Output of a DFT surrogate for known or invented materials (not simulated directly)

F9 Mn2 Tl3 Zn1 in #164, F vacancy (V_F) diffusion, ion charge: -1, path: the easiest by ML-HSE06 on a learned potential's paths => Em 0.16 eV
Be2 N4 V1 Y1 in #121 by ML-r²SCAN, quasi-harmonic to first order => r²SCAN orientation-averaged coefficient of linear thermal expansion at 300 K 6.3 ppm/K
O6 Sr3 W1 in #14 by ML-r²SCAN (remark: without LO-TO splitting) => maximum zone-center phonon frequency (no LO-TO splitting) 792 cm-1
GaAs1−xSbx (x = 0.375)/Hg0.0625Mg0.9375S0.625Se0.375 heterojunction (substrate: GaAs(001)) by ML-HSE06 + spin-orbit coupling (remark: this method failed a lab check) => Ev(GaAs0.625Sb0.375) - Ev(Hg0.0625Mg0.9375S0.625Se0.375) 2.36 eV
Ir17 La27 Mg1 in #1 by ML-r²SCAN => incompressibility 56 GPa
melt-quenched amorphous Ti0.78Pb0.22O1.78 by ML-r²SCAN (remark: a learned potential made the glass) => ε(0) 31.3
amorphous Al65Mo35 oxide by ML-r²SCAN+rVV10 (remark: a learned potential made the glass) => E 99 GPa
N2 Si1 Zn1 in #33 by ML-r²SCAN+rVV10 => lattice contribution to the thermal conductivity at 300 K (directional average, single isotope per element, r2SCAN + BTE) 59 W m-1 K-1